## WP₂ on top of InGaAs₂(001)
ML-r2SCAN with HSE06 band edges results
remark: this method failed a lab check
Ec − EF at the interface: -0.01 eV

## NbSe₂/monolayer ZrS₂ contact
ML-r2SCAN+rVV10 with HSE06 band edges results
remark: this method failed a lab check
Ec − EF at the interface: 0.69 eV

## AlₓGa₁₋ₓAs (x = 0.75)/In₀.₀₆₂₅Al₀.₉₃₇₅As₀.₁₂₅P₀.₈₇₅ heterostructure (substrate: GaAs(001))
ML-HSE06 + spin-orbit coupling results
remark: this method failed a lab check
VBO (Al₀.₇₅Ga₀.₂₅As relative to In₀.₀₆₂₅Al₀.₉₃₇₅As₀.₁₂₅P₀.₈₇₅): 0.41 eV

## tetragonal Ti₆ScHf₃C₃O₄ (P4̄m2)
ML-DFT-r2SCAN results
intrinsic resistivity at 300 K: 34.3 uOhm cm

## orthorhombic AlSm₃S₆ (Cmc2₁)
ML-r2SCAN+rVV10 results
r2SCAN-BTE orientationally averaged lattice thermal conductivity at 300 K in the isotopically pure limit: 3.5 W/(m K)

## a-Hf₀.₉B₀.₁S₁.₉₅ on 4H-SiC
ML-r2SCAN with hybrid band edges results
remark: a learned potential made the glass; this method failed a lab check
CBO (Hf₀.₉B₀.₁S₁.₉₅ relative to 4H-SiC): 0.35 eV

## trigonal InRuCsH₆ (P312)
ML-DFT-r2SCAN results
predicted band gap: 2.27 eV

## WO₃(001)/GeS(001) heterointerface
ML-r2SCAN+rVV10 with HSE06 band edges results
VBO (WO₃ relative to GeS): -2.21 eV